# A fitted model's guesses (not calculations)

| crystal | theory | remark | Young's modulus [GPa] |
|---|---|---|---|
| Hf₀.₅₅Ba₀.₃₃Ti₀.₁₂Ox glass | ML-r2SCAN+rVV10 | a learned potential made the glass | 82 |
| Ti₀.₅₆Zr₀.₃₆Bi₀.₀₈Ox glass | ML-r2SCAN+rVV10 | a learned potential made the glass | 123 |
| Ge₀.₆₂Se₀.₂In₀.₁₈ glass | ML-r2SCAN+rVV10 | a learned potential made the glass | 59 |
| Ga₀.₆₆Sn₀.₃₄Ox glass | ML-r2SCAN+rVV10 | a learned potential made the glass | 128 |
| zirconium silicon oxynitride glass (Zr₀.₆₂Si₀.₃₈O₁.₆₈₇N₀.₂₀₉) | ML-r2SCAN+rVV10 | a learned potential made the glass | 115 |
| Ga₀.₄₅Ge₀.₄₁In₀.₁₄Ox glass | ML-r2SCAN+rVV10 | a learned potential made the glass | 92 |
| amorphous Sr67Co25La8 oxide | ML-r2SCAN+rVV10 | a learned potential made the glass | 57 |
| amorphous W71B19Ni10 | ML-r²SCAN | a learned potential made the glass; the modulus is about 15% above a fully relaxed glass's | 247 |
| amorphous Co67B23W10 | ML-r²SCAN | a learned potential made the glass; the modulus is about 15% above a fully relaxed glass's | 202 |
| aluminum silicon oxynitride glass (Al₀.₅₉Si₀.₄₁O₀.₉₀₆N₀.₅₃₂) | ML-r2SCAN+rVV10 | a learned potential made the glass | 170 |
| Sc₀.₄₆Zr₀.₄₂La₀.₁₂Ox glass | ML-r2SCAN+rVV10 | a learned potential made the glass | 130 |
| amorphous Zn44Se38Ga18 oxide | ML-r2SCAN+rVV10 | a learned potential made the glass | 61 |